Formula; Symmetry; Method; Remark; Result
CuAu₃ (111)/Pb₂OClF (010) interface; -; ML-r2SCAN+rVV10 with HSE06 band edges; this method failed a lab check; Schottky barrier to the conduction band 0.96 eV
a-Te₄₄B₂₃Sb₂₁S₁₂; -; ML-r2SCAN+rVV10; a learned potential made the glass; mass density ρm 4.89 g/cm^3
Ti₆BeAl₁₀ZnCu₆; Cmmm, no. 65; ML-r²SCAN; -; predicted bandgap energy 0.00 eV
Sc₃TlS; Pnma, no. 62; ML-r²SCAN; -; room-temperature resistivity 98 uOhm cm
amorphous SiO₂/HfO₂ gate stack with 3.6×10¹⁴ cations/cm² in its GeO_x dipole layer; -; ML-r²SCAN; "a learned potential made the glass; this method failed a lab check; the HfO2 is largely crystalline"; ΔVt -0.060 V
largely disordered Tl₃Ni/a-HfO₂ gate stack; -; ML-r²SCAN; "a learned potential made the glass; this method failed a lab check"; WF_eff 3.91 eV
K₂LiCo(NO₂)₆; C2, no. 5; ML-r2SCAN+U; without LO-TO splitting; highest optical phonon frequency at Γ 1507 cm⁻¹
SrCr₂O₄; P2₁/m, no. 11; ML-r2SCAN+U; -; mh* 4.8 m0